formula	theory	remark	result
glassy Ge36Te43S21	ML-r2SCAN with HSE06's shift	a learned potential made the glass; this method failed a lab check	estimated Eg (Tauc) 0.65 eV
Ca0.5Pb0.5TiO3/LaSc0.5Lu0.5O3 on SrTiO3(001)	an ML model of a dielectric-dependent hybrid + SOC	this method failed a lab check	CBO (second layer − the first layer) 3.08 eV